Values estimated by a neural network for possibly hypothetical materials (not first-principles results):

Formula  Symmetry  Case  Theory  Remark  Result
IrS4V2  C2/m  -  ML-r2SCAN+rVV10  -  predicted band gap Eg 0.00 eV
interface between GdB2 and ZnTe (110)  -  -  ML-r²SCAN  -  interface energy E_int 0.21 J m-2
amorphous BiAsPTe (atomic ratio Bi:As:P:Te = 10:15:16:59)  -  -  ML-r2SCAN+rVV10  a learned potential made the glass  density (d) 5.41 g/cm^3
GaHf4S8  P63/mmc  -  ML-r²SCAN  -  K0 31.8 GPa
AuGaS2  C2/c  -  ML-r²SCAN  -  hole effective mass mp* 0.61 m₀
amorphous Co45Sn35W20  -  -  ML-r²SCAN  a learned potential made the glass  density (d) 10.73 g/cm^3
amorphous S64Ti36 oxide  -  -  ML-r²SCAN  a learned potential made the glass  predicted band gap including tail states 2.63 eV
amorphous GaAsSeS (atomic ratio Ga:As:Se:S = 7:48:16:29)  -  -  ML-r2SCAN+D3  a learned potential made the glass  predicted band gap (tail states excluded) 1.62 eV
Y0.5Bi0.5ScO3/NaSbO3 on LaGaO3(001)  -  -  an ML model of a dielectric-dependent hybrid + spin-orbit coupling  this method failed a lab check  valence band offset ΔEv (positive if lower in NaSbO3) 1.83 eV
B2GeTa4W  I4/mcm  -  ML-r²SCAN  -  predicted band gap Eg 0.00 eV
monolayer MoSSe (S side down) on Ir(111)  -  -  ML-r2SCAN+rVV10  -  work per unit area to rigidly separate the interface 1.41 J m-2
Al4As2SiTe  I-4  Te interstitial (Te_{i})  ML-r2SCAN+rVV10 with HSE06 band edges  further charges may be stable  E(+/0) - E_VBM 0.73 eV
amorphous BN (atomic ratio B:N = 56:44, ρ = 2.735 g/cm³)  -  -  ML-r²SCAN  a learned potential made the glass  zero-frequency dielectric constant 9.2
amorphous Al–Sr–Sn–O (30.9 at.% Al, 6.5 at.% Sr, 3.3 at.% Sn and 59.3 at.% O)  -  -  ML-r²SCAN  a learned potential made the glass  zero-frequency dielectric constant 9.7
La/Al2O3 interface  -  -  ML-r²SCAN  a learned potential made the glass; this method failed a lab check  effective workfunction Φ_eff 3.46 eV
amorphous Sn92Ge5Ga3 oxide  -  -  ML-r²SCAN  a learned potential made the glass  zero-frequency dielectric constant 14.5
Ho3NdTe6  P21/m  -  ML-r²SCAN  -  hole effective mass mp* 0.44 m₀
CaI3NbO11Y6  P-1  -  ML-r²SCAN  -  average electron effective mass 4.9 m₀
LaSc0.75In0.25O3/CaSnO3 on SrTiO3(001)  -  -  an ML model of a dielectric-dependent hybrid + spin-orbit coupling  this method failed a lab check  conduction band offset ΔEc (positive if lower in LaSc0.75In0.25O3) -2.24 eV
(01-15) BiF24Pt2Rh7 surface  R3m  -  ML-r2SCAN+rVV10  -  γ_surf 0.94 J m-2
CoY/ZrO2 interface  -  -  ML-r²SCAN  a learned potential made the glass  unrelaxed Wad 3.59 J m-2
B2MoTa  P21/m  -  ML-r²SCAN  -  heat of formation -0.70 eV atom⁻¹
Ir (111) on a NbN (001) substrate  -  -  ML-r2SCAN+rVV10  this method failed a lab check  interfacial work of separation 3.60 J m-2
Al(Pt) alloy at 750 K  -  -  ML-r²SCAN  -  GB segregation free energy -0.56 eV
interface between PtSi and BeTe (110)  -  -  ML-r²SCAN  -  interface energy E_int 1.02 J m-2
cubic Co2MnSi (110)/tetragonal CuInTe2 (110) stack  -  -  ML-r2SCAN+rVV10 with HSE06 band edges  this method failed a lab check  Schottky barrier Φn 0.06 eV
Ca3Ni2O5  Immm  (010) surface  ML-r²SCAN  -  ionisation energy 3.58 eV
orthorhombic GeAsSe (001) grown on tetragonal ZrO2 (100), coincidence cell 2  -  -  ML-r2SCAN+rVV10 with HSE06 band edges  -  valence band offset ΔEv (positive if lower in ZrO2) 0.80 eV
Mg32Pt17  P-4m2  -  ML-r²SCAN  -  shear modulus G 34.4 GPa
Cd2MgO3  Cmcm  temperature: 300  ML-r²SCAN  -  κL (avg., isotopically pure, 300 K, r2SCAN-BTE) 11.5 W m⁻¹ K⁻¹
amorphous W–Mg–La–O–N (25.1 at.% W, 4.9 at.% Mg, 2.6 at.% La, 33.7 at.% O and 33.7 at.% N)  -  -  ML-r2SCAN+rVV10  a learned potential made the glass  density (d) 7.48 g/cm^3
DyO1.29N0.14 gate dielectric on GaN  -  -  ML-r2SCAN with hybrid band edges  a learned potential made the glass; this method failed a lab check; 4f levels left out  electron tunneling barrier 1.20 eV